Surrogate-model predictions

1. LaNi$_{2}$(100) [Fd-3m]/TaO$_{2}$(110) [P4$_{2}$/mnm]: surrogate r2SCAN+rVV10 work of separation 2.18 J/m²
2. SiSe$_{2}$(010) [Ibam]/CuI(100) [F-43m]: surrogate r2SCAN+rVV10 work of separation 0.39 J/m²